{"compound": "non-crystalline Te0.66Bi0.19Nb0.15Ox", "method": "ML-r2SCAN with HSE06's shift", "remark": "a learned potential made the glass; this method failed a lab check", "predicted optical band gap (Tauc) [eV]": 3.58}
{"compound": "SbPO4", "space_group": "I41/amd", "system": "neutral O vacancy, O-rich", "method": "ML-DFT-r2SCAN", "defect formation energy [eV]": 4.07}
{"compound": "GaLaSe3", "space_group": "I41/amd", "method": "ML-DFT-HSE06", "predicted electronic band gap [eV]": 1.76}
{"compound": "Bi2DyO4Br", "space_group": "P4/mmm", "system": "evaluated at temperature T = 300 K", "method": "ML-DFT-r2SCAN", "lattice thermal conductivity κl in the absence of isotopic disorder [W m-1 K-1]": 6.8}